Estimates, from a fitted model

Columns: ML-estimated band gap [eV]; ML-estimated thermal conductivity λ [W/m·K]; ML-estimated static dielectric constant
Cs0.2LiSiN0.8O: 5.7 4.52 8.2
Ca2Er2O5: 5.6 2.27 16.9
CeSClO4: 4.2 2.43 8.3
Cu1.85Zn0.66Cd0.44SnS2.378Se1.722: 1.2 2.05 11.9
CrPbSe4: 0.63 1.04 25.7
Sr0.5Ba0.5F2 (space group Fm-3m, no. 225): 10.4 3.72 7.2
CaMnOSe: 2.6 2.97 11.8
Cl6CuNa4: 2.7 1.19 5.6